Machine-learning estimates, not calculations

{"compound": "α-quartz SiO2", "system": "Ge diffusing interstitially, 4+ charge state", "method": "surrogate r²SCAN", "migration barrier [eV]": 0.64}